a (100)-oriented Mg16CuS15 surface in Fmm2 was studied in ML-r²SCAN, where its surface energy per unit area equals 0.66 J/m^2. Within ML-GGA-PBEsol, a (001)-oriented palladium oxide surface in Imma is found to have a surface energy per unit area of 1.36 J/m^2. a (11-21)-oriented RaCa2La6O12 surface in P-6 was studied in ML-r²SCAN, where its surface energy per unit area equals 0.89 J/m^2. a (001)-oriented Rb2KMg2F7 surface in I4/mmm was studied in ML-r²SCAN, where its surface energy per unit area equals 0.23 J/m^2. Within ML-r2SCAN+rVV10, a (110)-oriented CsAg2VSeS3 surface in C2 is found to have a surface energy per unit area of 0.28 J/m^2. Within ML-r²SCAN, the (21-30) surface of LiSiAl in P-6m2 is found to have a surface energy per unit area of 0.78 J/m^2. Within ML-r²SCAN, a (010)-oriented BaMg2Sn surface in Cmcm is found to have a surface energy per unit area of 0.46 J/m^2. a (11-22)-oriented YAs2 surface in P6/mmm was studied in ML-r2SCAN+rVV10, where its surface energy per unit area equals 0.74 J/m^2.